A fitted model's guesses for known or invented materials

Task: estimate the ML-r²SCAN result for LaAuZn (Pnma).
Answer: incompressibility 76 GPa

Q: What does ML-r²SCAN give for ErFeIr (Imma)?
A: The incompressibility is 159 GPa.

Q: What does ML-r2SCAN+rVV10 give for ZnGa2GeAs4 (I-4)?
A: The incompressibility is 74 GPa.

Task: estimate the ML-r²SCAN result for ScNb2Zn2 (Cmcm).
Answer: incompressibility 119 GPa

Q: What does ML-r²SCAN give for SrSnSb7PdRu3 (Cmcm)?
A: The incompressibility is 99 GPa.

Q: What does ML-r2SCAN+rVV10 give for CaAc2PtO6 (P21/c)?
A: The incompressibility is 150 GPa.

Q: What does ML-r²SCAN give for CsIPt(CN)4 (C2/c)?
A: The incompressibility is 10 GPa.

Q: What does ML-r²SCAN give for K3CuF6 (C2)?
A: The incompressibility is 37 GPa.